ML estimates for materials that may not exist (not calculations)

LiBa2Mg2Ga5N8 (P2/m) was studied in ML-r²SCAN, where its predicted band-gap energy equals 1.91 eV.

The (10-12) surface of Ir2Ge2Si (P-3m1) was studied in ML-GGA-PBEsol, where its specific surface energy equals 1.04 J m-2.

Mg8V2Si2NiO15 (P21212) was studied in ML-r²SCAN, where its electron effective mass m* equals 6.6 m0.

Within ML-r²SCAN+rVV10, amorphous zinc-silver-arsenic-antimony (13 at.% Zn, 6 at.% Ag, 79 at.% As and 2 at.% Sb) (remark: a learned potential made the glass) is found to have an E_form of 0.03 eV per atom.

Au3Rb3P2 (R-3m) was studied in ML-r²SCAN, where its shear modulus equals 10.6 GPa.

c-BN(001) contacted by LaNi3 was studied in ML-r²SCAN with HSE06 band edges (remark: this method failed a lab check), where its n-type SBH equals 3.68 eV.

In0.625Al0.375As0.5625P0.4375/In0.6875Ga0.3125As on Al0.875Ga0.125Sb(001) was studied in ML-HSE06 with spin–orbit coupling (remark: this method failed a lab check), where its CBO (In0.6875Ga0.3125As − In0.625Al0.375As0.5625P0.4375) equals -0.62 eV.

Within ML-r²SCAN+rVV10 with HSE06 band edges, Hf(0001) on top of CaZn2As2(10-11) (remark: this method failed a lab check) is found to have an n-type SBH of 0.50 eV.

NdPd5Sc5 (P3m1) was studied in ML-r²SCAN+rVV10, where its shear modulus equals 27.5 GPa.

The neutral Ta vacancy (V_Ta) in Ta3Bi5 (P63/mcm) (μ_Ta at the Ta-rich limit) was studied in ML-r²SCAN, where its formation energy E_f equals 0.43 eV.

AlPd3 (Imm2) was studied in ML-r²SCAN, where its ωp equals 5.09 eV.

Au5As2 (C2/c) was studied in ML-r²SCAN, where its formation energy equals 0.10 eV per atom.

Within ML-r²SCAN+rVV10, amorphous B/Ca-doped GeO2 (13 cation % B and 5 cation % Ca) (remark: a learned potential made the glass) is found to have an E_form of -1.87 eV per atom.

A (20-21) slab of BeFe3WTi (P63mc) was studied in ML-r²SCAN, where its specific surface energy equals 2.90 J m-2.

Ca8WO4(SO4)7 (Cmm2) was studied in ML-r²SCAN, quasi-harmonic to first order, where its r²SCAN orientation-averaged coefficient of linear thermal expansion at 300 K equals 15.9 ×10⁻⁶ K⁻¹.

TiN(001)/SrO(001) was studied in ML-r²SCAN+rVV10 with HSE06 band edges, where its n-type SBH equals 1.39 eV.